{"compound": "Ca₄As₂Te", "space_group": "I-42d, #122", "system": "Sn-on-As substitution (Sn_As)", "method": "ML-r²SCAN with HSE06 band edges", "remark": "further charges may be stable", "acceptor ionization energy (-/0) [eV]": 0.7}
{"compound": "CsKRbPaS₄", "space_group": "P2/m, #10", "system": "missing Cs atom (v_Cs)", "method": "ML-DD-RSH-CAM", "remark": "further charges may be stable", "acceptor ionization energy (-/0) [eV]": 1.0}
{"compound": "ordered Hg₀.₅Cd₀.₅Te", "space_group": "P-4m2, #115", "system": "N-on-Te substitution (N_Te)", "method": "ML-r²SCAN+rVV10 with HSE06 band edges", "remark": "further charges may be stable", "acceptor ionization energy (-/0) [eV]": 0.0}
{"compound": "KAsSe₂", "space_group": "P6₃/mmc, #194", "system": "missing Se atom (v_Se)", "method": "ML-HSE", "remark": "further charges may be stable", "acceptor ionization energy (-/0) [eV]": 1.2}
{"compound": "dimagnesium silicate", "space_group": "Pnma, #62", "system": "Ni-on-O substitution (Ni_O)", "method": "ML-r²SCAN with HSE06 band edges", "remark": "further charges may be stable", "acceptor ionization energy (-/0) [eV]": 5.1}
{"compound": "AgGaTeSe", "space_group": "Cc, #9", "system": "N-on-Te substitution (N_Te)", "method": "ML-HSE", "remark": "further charges may be stable", "acceptor ionization energy (-/0) [eV]": 0.0}
{"compound": "TeS₃", "space_group": "Pna2₁, #33", "system": "H at an interstitial site (Hᵢ)", "method": "ML-r²SCAN+rVV10 with HSE06 band edges", "remark": "further charges may be stable", "acceptor ionization energy (-/0) [eV]": 1.1}
{"compound": "LiCuO", "space_group": "I4/mmm, #139", "system": "Zn-on-Cu substitution (Zn_Cu)", "method": "ML-r²SCAN with HSE06 band edges", "remark": "further charges may be stable", "acceptor ionization energy (-/0) [eV]": 2.0}
{"compound": "NbO(AsO₄)", "space_group": "P4/n, #85", "system": "Hf-on-Nb substitution (Hf_Nb)", "method": "ML-r²SCAN with HSE06 band edges", "remark": "further charges may be stable", "acceptor ionization energy (-/0) [eV]": 1.4}
{"compound": "Ge₂Si₃As", "space_group": "R-3m, #166", "system": "As on the Ge site (As_Ge)", "method": "ML-r²SCAN with HSE06 band edges", "remark": "further charges may be stable", "acceptor ionization energy (-/0) [eV]": 1.0}
{"compound": "CsAgZrSeS₂", "space_group": "P2₁/m, #11", "system": "missing Se atom (v_Se)", "method": "ML-r²SCAN+rVV10 with HSE06 band edges", "remark": "further charges may be stable", "acceptor ionization energy (-/0) [eV]": 1.2}
{"compound": "Li₃Pa₈Ag₂₁S₃₂", "space_group": "P-43m, #215", "system": "missing S atom (v_S)", "method": "ML-HSE", "remark": "further charges may be stable", "acceptor ionization energy (-/0) [eV]": 1.6}
{"compound": "barium diselenide", "space_group": "C2/c, #15", "system": "N-on-Se substitution (N_Se)", "method": "ML-r²SCAN+rVV10 with HSE06 band edges", "remark": "further charges may be stable", "acceptor ionization energy (-/0) [eV]": 1.2}
{"compound": "emplectite BiCuS₂", "system": "As-on-S substitution (As_S)", "method": "ML-HSE", "remark": "further charges may be stable", "acceptor ionization energy (-/0) [eV]": 0.2}
{"compound": "CsAgO", "space_group": "I4/mmm, #139", "system": "Cl-on-O substitution (Cl_O)", "method": "ML-r²SCAN+rVV10 with HSE06 band edges", "remark": "further charges may be stable", "acceptor ionization energy (-/0) [eV]": 2.1}
{"compound": "beryllium monosulfide", "space_group": "Imm2, #44", "system": "N-on-S substitution (N_S)", "method": "ML-DD-RSH-CAM", "remark": "further charges may be stable", "acceptor ionization energy (-/0) [eV]": 0.7}
{"compound": "Ca₄TaN₄", "space_group": "P-1, #2", "system": "missing Ca atom (v_Ca)", "method": "ML-HSE", "remark": "further charges may be stable", "acceptor ionization energy (-/0) [eV]": 0.2}
{"compound": "lead monosulfide", "space_group": "I4/mmm, #139", "system": "Pb on the S site (Pb_S)", "method": "ML-HSE", "remark": "further charges may be stable", "acceptor ionization energy (-/0) [eV]": 0.8}
{"compound": "NaZn₂InS₄", "space_group": "I-42m, #121", "system": "missing In atom (v_In)", "method": "ML-r²SCAN with HSE06 band edges", "remark": "further charges may be stable", "acceptor ionization energy (-/0) [eV]": 1.4}
{"compound": "CsCdScF₆", "space_group": "Imma, #74", "system": "missing Sc atom (v_Sc)", "method": "ML-r²SCAN with HSE06 band edges", "remark": "further charges may be stable", "acceptor ionization energy (-/0) [eV]": 1.9}
{"compound": "Ag₂ZnSiSe₄", "space_group": "Pc, #7", "system": "missing Se atom (v_Se)", "method": "ML-DD-RSH-CAM", "remark": "further charges may be stable", "acceptor ionization energy (-/0) [eV]": 2.2}
{"compound": "Sr2YSbO6", "space_group": "P21/c", "system": "N on O's site", "method": "ML-HSE", "remark": "further charges may be stable", "acceptor ionization energy (-/0) [eV]": 2.5}
{"compound": "CsScSnCl₆", "space_group": "P312, #149", "system": "Cl interstitial (Clᵢ)", "method": "ML-r²SCAN+rVV10 with HSE06 band edges", "remark": "further charges may be stable", "acceptor ionization energy (-/0) [eV]": 1.2}
{"compound": "YCuO₂", "space_group": "R-3m, #166", "system": "F-on-O substitution (F_O)", "method": "ML-HSE", "remark": "further charges may be stable", "acceptor ionization energy (-/0) [eV]": 2.8}
{"compound": "ZnGeAsP", "space_group": "Cc", "system": "Al on Ge's site", "method": "ML-DD-RSH-CAM", "remark": "further charges may be stable", "acceptor ionization energy (-/0) [eV]": 0.0}
{"compound": "BaZnF4", "space_group": "Cmc21", "system": "At on F's site", "method": "ML-r²SCAN with HSE06 band edges", "remark": "further charges may be stable", "acceptor ionization energy (-/0) [eV]": 5.2}
{"compound": "ordered Hf₀.₅Zr₀.₅O₂", "space_group": "I4₁/amd, #141", "system": "Zr on the Hf site (Zr_Hf)", "method": "ML-PBE0", "remark": "further charges may be stable", "acceptor ionization energy (-/0) [eV]": 5.8}
{"compound": "Cu2ZnSiSe2S2", "space_group": "C2", "system": "As on Se's site", "method": "ML-DD-RSH-CAM", "remark": "further charges may be stable", "acceptor ionization energy (-/0) [eV]": 1.2}
{"compound": "AgBi2AsSe2", "space_group": "I-4m2", "system": "Pb on Bi's site", "method": "ML-HSE", "remark": "further charges may be stable", "acceptor ionization energy (-/0) [eV]": 0.0}
{"compound": "alpha-BaHf(PO₄)₂", "system": "Nd-on-Ba substitution (Nd_Ba)", "method": "ML-HSE", "remark": "further charges may be stable; 4f levels left out", "acceptor ionization energy (-/0) [eV]": 6.2}
{"compound": "SnS2", "space_group": "R-3m", "system": "N on S's site", "method": "ML-HSE", "remark": "further charges may be stable", "acceptor ionization energy (-/0) [eV]": 1.4}
{"compound": "Si2Se3S", "space_group": "P21", "system": "Co on S's site", "method": "ML-DD-RSH-CAM", "remark": "further charges may be stable", "acceptor ionization energy (-/0) [eV]": 2.7}